Learned estimates of DFT results for materials that may not exist.

Task: estimate the ML-DFT (r2SCAN) result for rhombohedral Be3B14 [R3m] (remark: without LO-TO splitting).
Answer: highest zone-center phonon frequency 1298 cm⁻¹

Q: What does ML-r²SCAN+U give for monoclinic PMnO3 [C2/c] (remark: without LO-TO splitting)?
A: The highest zone-center phonon frequency is 1175 cm⁻¹.